# Estimates from a network trained on simulations for possibly hypothetical materials (not simulated directly)

With ML-DFT (r2SCAN), we obtain for V4Ta2Si in Cmcm an estimated VBM–CBM gap of 0.0 eV.
With ML-DFT (r2SCAN), we obtain for RbLi7Zn4Se4S4 in R-3c an estimated VBM–CBM gap of 2.7 eV.
With ML-DFT (r2SCAN), we obtain for ScNi5B2 in Immm an estimated VBM–CBM gap of 0.0 eV.
Calculations on LaNb2Bi3O12 in Pmma with ML-DFT (r2SCAN) yield an estimated VBM–CBM gap of 0.1 eV.